Surrogate-model predictions

[estimated r2SCAN+rVV10] Pm3̄m CsCl(100) with a Pm3̄m CoGa(110) overlayer (remark: this method failed a lab check: work of separation): W_sep = 0.43 J/m2
[estimated r2SCAN+rVV10] Fm3̄m CaO(100) with a P4/mbm Nb₃B₂(111) overlayer (remark: this method failed a lab check: work of separation): W_sep = 1.19 J/m2
[estimated r2SCAN+rVV10] Cmcm Nb2B3(010) on P-421m BaS3(001) (remark: this method failed a lab check: work of separation): W_sep = 2.94 J/m2
[estimated r2SCAN+rVV10] Cmc2₁ WP₂(010) with an I4₁/amd Sn(100) overlayer: W_sep = 1.15 J/m2
[estimated r2SCAN+rVV10] Fm-3m PtSn2(110) on Pa-3 MgSe2(110) (remark: this method failed a lab check: work of separation): W_sep = 0.92 J/m2
[estimated r2SCAN+rVV10] Fd-3m C(100) on Pnma GdAlO3(001): W_sep = 2.16 J/m2
[estimated r2SCAN+rVV10] F4̄3m BeS(100) with a Fm3̄m Fe₃Al(111) overlayer (remark: this method failed a lab check: work of separation): W_sep = 1.91 J/m2
[estimated r2SCAN+rVV10] Immm RbO(001) on Fd-3m Ge(100): W_sep = 0.44 J/m2
[estimated r2SCAN+rVV10] Im-3m Na(100) on P42/mnm TiO2(100) (remark: this method failed a lab check: work of separation): W_sep = 1.14 J/m2
[estimated r2SCAN+rVV10] Cmc2₁ HfGeTe₄(010) with a Pm3̄m BaNbO₃(110) overlayer (remark: this method failed a lab check: work of separation): W_sep = 1.32 J/m2
[estimated r2SCAN+rVV10] Pnma PtGe(101) with a Pmmn CuTe(001) overlayer: W_sep = 0.75 J/m2
[estimated r2SCAN+rVV10] R3̄c RhF₃(011̄2) with an I4/mcm W₅Si₃(101) overlayer (remark: this method failed a lab check: work of separation): W_sep = 3.04 J/m2
[estimated r2SCAN+rVV10] P6₃/mmc AlTi₄N₃(0001) with an I4/mcm Hf₂Ge(211) overlayer: W_sep = 4.15 J/m2
[estimated r2SCAN+rVV10] Fm-3m SrS(100) on Pnnm In4Se3(010): W_sep = 0.28 J/m2
[estimated r2SCAN+rVV10] Imm2 Cu₂GeTe₃(101) with an Im3̄m K(111) overlayer: W_sep = 1.04 J/m2
[estimated r2SCAN+rVV10] P4₂/mnm SnO₂(100) with an Im3̄m Nb(111) overlayer (remark: this method failed a lab check: work of separation): W_sep = 4.23 J/m2
[estimated r2SCAN+rVV10] P4₂/mnm NiF₂(110) with a Fm3̄m Co₂FeAl(100) overlayer (remark: this method failed a lab check: work of separation): W_sep = 1 J/m2
[estimated r2SCAN+rVV10] R-3m Cs2O(0001) on F-43m GaSb(111)A: W_sep = 0.37 J/m2
[estimated r2SCAN+rVV10] Pm3̄m LaSn₃(110) with a Pm3̄m TaIr₃(111) overlayer: W_sep = 2.85 J/m2
[estimated r2SCAN+rVV10] P4/mmm Sr₂Nb₅O₉(001) with an I4/mmm HfH₂(101) overlayer: W_sep = 1.55 J/m2
[estimated r2SCAN+rVV10] Fm-3m Au(110) on Fm-3m YSe(100): W_sep = 2.01 J/m2
[estimated r2SCAN+rVV10] Au(001)/VB(101) (remark: this method has passed no lab check, and failed one on pairs that react): W_sep = 2.9 J/m2